formula  space group  case  method  remark  result
BaTiSi3O9  P-6c2  Y on Ba's site, in the growth that favours it most  ML-r2SCAN with HSE06 band edges  further charges may be stable  defect formation energy ΔH_D,q (q = +1, E_F = E_V) -1.92 eV
AlScMnSe₄  I4̄, No. 82  -  ML-r2SCAN+rVV10 shifted to the HSE06 gap  -  ideal solar cell efficiency for a 0.5 μm thick absorber with direct absorption only 3.7 %
Au₂YBaGe₂  P3̄m1, No. 164  -  ML-r2SCAN  -  cohesive energy E_c 4.30 eV/atom
chalcopyrite silver aluminum telluride  -  -  ML-r2SCAN+rVV10 and r2SCAN  -  polaronic binding energy of a hole 10.3 meV
RhPd₂Ge  Fmmm, No. 69  -  ML-r2SCAN  -  intensity reflection coefficient at 550 nm 59.3 %
IrSbP₂S₆  P2₁, No. 4  -  ML-r2SCAN+rVV10 and r2SCAN  -  maximum IR mode intensity 574 km/mol
Nb3B5C  P-62m  -  ML-r2SCAN  -  crystal density 6.77 g/cm^3
Sc2Bi4S9  P-3c1  -  ML-r2SCAN+rVV10  -  predicted minimum direct band gap with spin-orbit coupling 1.11 eV